AgYTe<sub>2</sub>(001) (P-42<sub>1</sub>m) covered by NdNbO<sub>4</sub>(110) (C2/c) by ML-r2SCAN+rVV10 → shortest interatomic distance across the interface 2.2 angstrom
TaN(11-20) (P-6m2) covered by SrTl(111) (Pm-3m) by ML-r2SCAN+rVV10 → shortest interatomic distance across the interface 2.6 angstrom
Ama2 Sr2SnS4(010) on R-3m Cs2O(0001) by ML-r2SCAN+rVV10 → shortest interatomic distance across the interface 3.0 angstrom
PdP<sub>2</sub>O<sub>6</sub>(010) (Pmna) covered by HfGe<sub>2</sub>(010) (Cmcm) by ML-r2SCAN+rVV10 → shortest interatomic distance across the interface 2.1 angstrom
In(0001) (P6<sub>3</sub>/mmc) covered by Nb<sub>3</sub>Pt(111) (Pm-3n) by ML-r2SCAN+rVV10 → shortest interatomic distance across the interface 2.8 angstrom
SrNb<sub>2</sub>O<sub>6</sub>(010) (P2<sub>1</sub>/c) covered by ScF<sub>3</sub>(100) (Pm-3m) by ML-r2SCAN+rVV10 → shortest interatomic distance across the interface 2.0 angstrom
BaMg<sub>2</sub>P<sub>2</sub>(0001) (P-3m1) covered by IrO<sub>2</sub>(100) (P4<sub>2</sub>/mnm) by ML-r2SCAN+rVV10 → shortest interatomic distance across the interface 1.9 angstrom
CsCuO(100) (Cmcm) covered by NbSb<sub>2</sub>(20-1) (C2/m), fit 2 by ML-r2SCAN+rVV10 → shortest interatomic distance across the interface 2.4 angstrom